Surrogate-model predictions

fcc Rh (111) on tetragonal AgYTe2 (100) was studied in ML-r²SCAN+rVV10 (remark: this method failed a lab check: work of separation), where its ideal work of separation (W_sep) equals 2.07 J/m².

α-W (100) on fcc Cu (111) was studied in ML-r²SCAN+rVV10, where its ideal work of separation (W_sep) equals 4.04 J/m².

Within ML-r²SCAN+rVV10, orthorhombic Ca2SiO4 (110) on monoclinic BiVO4 (11-1) is found to have an ideal work of separation (W_sep) of 1.27 J/m².

Within ML-r²SCAN+rVV10, hcp Lu (0001) on tetragonal WSi2 (101) is found to have an ideal work of separation (W_sep) of 3.87 J/m².

Within ML-r²SCAN+rVV10, bcc V (111) on L12 VIr3 (100) is found to have an ideal work of separation (W_sep) of 5.75 J/m².

Within ML-r²SCAN+rVV10, monoclinic Gd3BiO3 (100) on cubic GaAs (110) is found to have an ideal work of separation (W_sep) of 1.18 J/m².

monoclinic Sr2Ru3O10 (10-1) on CsCl-type TmTl (100) was studied in ML-r²SCAN+rVV10, where its ideal work of separation (W_sep) equals 5.73 J/m².

Within ML-r²SCAN+rVV10, anti-ThCr2Si2-type Gd2BiO2 (001) on cubic CuBr (110) (remark: this method failed a lab check: work of separation) is found to have an ideal work of separation (W_sep) of 2.05 J/m².

bcc Na (110) on monoclinic La2Si2O7 (001) was studied in ML-r²SCAN+rVV10 (remark: this method failed a lab check: work of separation), where its ideal work of separation (W_sep) equals 0.9 J/m².

cubic RuAl (111) on orthorhombic Pt3Ge2 (001) was studied in ML-r²SCAN+rVV10, where its ideal work of separation (W_sep) equals 3.38 J/m².

Within ML-r²SCAN+rVV10, Pnma TiSi(001) on P63mc ZnO(10-10) (remark: this method failed a lab check: work of separation) is found to have an ideal work of separation (W_sep) of 1.77 J/m².

fluorite-type DyH2 (111) on rhombohedral Sb (0001) was studied in ML-r²SCAN+rVV10, where its ideal work of separation (W_sep) equals 0.85 J/m².

trigonal CaI2 (0001) on trigonal Sm2O2S (0001) was studied in ML-r²SCAN+rVV10, where its ideal work of separation (W_sep) equals 0.26 J/m².

NaCl-type TbTe (100) on face-centered cubic Ag (100) was studied in ML-r²SCAN+rVV10, where its ideal work of separation (W_sep) equals 1.25 J/m².

L12 ThRh3 (111) on α-Al (111) was studied in ML-r²SCAN+rVV10, where its ideal work of separation (W_sep) equals 4 J/m².

Within ML-r²SCAN+rVV10, tetragonal WSi2 (110) on hexagonal NbSe2 (0001) is found to have an ideal work of separation (W_sep) of 1.31 J/m².

Within ML-r²SCAN+rVV10, tetragonal Zr2Ni (101) on cubic Nb3Sn (100) is found to have an ideal work of separation (W_sep) of 3.8 J/m².

monoclinic Ni3Sn4 (100) on tetragonal CaO2 (001) was studied in ML-r²SCAN+rVV10 (remark: this method failed a lab check: work of separation), where its ideal work of separation (W_sep) equals 2.11 J/m².

Pm-3m ThTe(111) on Cmc21 Mg2PN3(100) was studied in ML-r²SCAN+rVV10 (remark: this method failed a lab check: work of separation), where its ideal work of separation (W_sep) equals 1.45 J/m².

Fd-3m MgRh2O4(110) on F-43m ScNiSb(110) was studied in ML-r²SCAN+rVV10, where its ideal work of separation (W_sep) equals 2.78 J/m².

Within ML-r²SCAN+rVV10, Al3Sc(111) on C(110) (diamond structure) (remark: this method failed its lab check) is found to have a separation work of 4.01 J/m².

I-42m V3S(110) on Pnnm In4Te3(010) was studied in ML-r²SCAN+rVV10 (remark: this method failed a lab check: work of separation), where its ideal work of separation (W_sep) equals 0.9 J/m².

Pm-3m Ti3InN(111) on Pnma LaYO3(110) was studied in ML-r²SCAN+rVV10 (remark: this method failed a lab check: work of separation), where its ideal work of separation (W_sep) equals 2.05 J/m².

Within ML-r²SCAN+rVV10, hexagonal perovskite Ba5Ta4O15 (0001) on cubic BeS (111)B is found to have an ideal work of separation (W_sep) of 1.17 J/m².

Within ML-r²SCAN+rVV10, FeB-type ZrGe (110) on orthorhombic NbB (001) is found to have an ideal work of separation (W_sep) of 3.65 J/m².

α-W (100) on tetragonal V3B2 (110) was studied in ML-r²SCAN+rVV10, where its ideal work of separation (W_sep) equals 5.82 J/m².

Within ML-r²SCAN+rVV10, L12 VIr3 (111) on hexagonal Mo2GaC (0001) is found to have an ideal work of separation (W_sep) of 5.87 J/m².

Within ML-r²SCAN+rVV10, hexagonal ZrB2 (10-11) on tetragonal CrO2 (100) is found to have an ideal work of separation (W_sep) of 2.93 J/m².

monoclinic HfTe3 (001) on orthorhombic SrNbO3 (010) was studied in ML-r²SCAN+rVV10, where its ideal work of separation (W_sep) equals 1.43 J/m².

Within ML-r²SCAN+rVV10, hexagonal V2AlC (0001) on tetragonal Ta2Si (211) is found to have an ideal work of separation (W_sep) of 5.17 J/m².

orthorhombic VB (010) on orthorhombic TlF3 (010) was studied in ML-r²SCAN+rVV10 (remark: this method failed a lab check: work of separation), where its ideal work of separation (W_sep) equals 5.43 J/m².

cubic ScSb (100) on NaCl-type HoS (100) was studied in ML-r²SCAN+rVV10, where its ideal work of separation (W_sep) equals 0.93 J/m².